Output of a DFT surrogate for possibly hypothetical materials (not simulated directly)

We ran ML-r2SCAN+rVV10 on NaTlZn7Sb2 (space group P3m1) and found that its predicted electronic band gap is 0.00 eV. We ran ML-r2SCAN+rVV10 with HSE06 band edges on monolayer ZrSe3 contacted by In (101) (remark: this method failed a lab check) and found that its n-type Schottky barrier is 0.36 eV. When amorphous In93Au4Al3 oxide is calculated with ML-r2SCAN+rVV10 (remark: a learned potential made the glass), the E-modulus is 108 GPa. When LiHo2CuPb2Se6 (space group C2) is calculated with ML-r2SCAN, the optical dielectric constant is 9.2. We ran an ML model of a dielectric-dependent hybrid + spin-orbit coupling on the junction between KTaO3 and K0.5Ag0.5Nb0.75Sb0.25O3 on SrTiO3(001) (remark: this method failed a lab check) and found that its Ev(KTaO3) - Ev(K0.5Ag0.5Nb0.75Sb0.25O3) is -0.45 eV. When Ga4GeSb2Te (space group I-42m) is calculated with ML-r2SCAN+rVV10 (remark: without LO-TO splitting), the ω_max(Γ) is 272 cm-1. We ran ML-r2SCAN and r2SCAN+rVV10 on Cs2CdCl4 (space group I4/mmm) and found that its total (electronic + ionic) dielectric constant is 7.3. When amorphous Fe50P29Si10Ta11 is calculated with ML-r2SCAN (remark: a learned potential made the glass), the material density is 7.90 g cm⁻³. We ran an ML model of a dielectric-dependent hybrid + spin-orbit coupling on the junction between PbSnO3 and LaScO3 on SrTiO3(001) (remark: this method failed a lab check) and found that its Ev(PbSnO3) - Ev(LaScO3) is 0.51 eV. We ran ML-r2SCAN+rVV10 on a-La0.45Ge0.28W0.21S0.06 (remark: a learned potential made the glass) and found that its formation energy per atom is -0.47 eV per atom. We ran ML-HSE06 + spin-orbit coupling on the junction between In0.5625Al0.4375As0.75Sb0.25 and In0.25Al0.75As0.1875Sb0.8125 on AlP(001) (remark: this method failed a lab check) and found that its Ec(In0.25Al0.75As0.1875Sb0.8125) - Ec(In0.5625Al0.4375As0.75Sb0.25) is -0.05 eV. We ran ML-HSE06 on Ba5Ta4O15 (space group P-3m1) (remark: without LO-TO splitting) and found that its ω_max(Γ) is 874 cm-1. When HfCrCo4 (space group F-43m) is calculated with ML-HSE06, the predicted electronic band gap is 0.00 eV. When mercury on the tellurium site in Mg2HgTe3 (space group Cc) is calculated with ML-HSE06 (remark: further charges may be stable), the (+/0) donor level above the valence band is 1.17 eV. We ran ML-HSE06 on Co on Mg's site in MgO (space group Fm-3m) (remark: further charges may be stable) and found that its (+/0) donor level above the valence band is 1.72 eV. We ran ML-r2SCAN+rVV10 on P63/mmc Ti2GaC(0001) on F-43m InSb(110) (remark: this method failed a lab check) and found that its work of separation per unit area is 2.67 J/m2. When Hg3Fe2Al4Te12 (space group P1) is calculated with ML-r2SCAN+rVV10, the shear modulus is 15.4 GPa. We ran ML-HSE06 + spin-orbit coupling on the junction between In0.75Ga0.25As0.75Sb0.25 and In0.1875Ga0.8125As0.375Sb0.625 on InAs(001) (remark: this method failed a lab check) and found that its Ev(In0.75Ga0.25As0.75Sb0.25) - Ev(In0.1875Ga0.8125As0.375Sb0.625) is -0.23 eV. When Ca6IrZn2 (space group P21/c) is calculated with ML-r2SCAN, the unscreened plasma frequency is 2.23 eV. When a-Te0.74As0.16Se0.1 is calculated with ML-r2SCAN with HSE06's shift (remark: a learned potential made the glass; this method failed a lab check), the predicted E_Tauc is 0.60 eV. When Sr on Ga's site in Sr5Ga6O14 (space group Cmc21) is calculated with ML-r2SCAN with HSE06 band edges (remark: further charges may be stable), the (0/-) acceptor level above the valence band is 1.60 eV. We ran ML-r2SCAN+rVV10 on Cd4NI5 (space group P3m1) and found that its shear modulus is 8.2 GPa. We ran an ML model of the study of adsorption in HSE06 (starting from r2SCAN's structures) on Sn2TeMo14S7(11-20) surface (space group P-3m1) and found that its DFT-HSE06 adsorption energy of atomic hydrogen is -0.57 eV. When a-Ba0.57La0.23Si0.2O1.32 is calculated with ML-r2SCAN (remark: a learned potential made the glass), the static relative permittivity εr is 16.9.